crystal; method; remark; electron barrier height [eV]
YPt₂/ZnS (001) interface; ML-r2SCAN with HSE06 band edges; this method failed a lab check; 0.9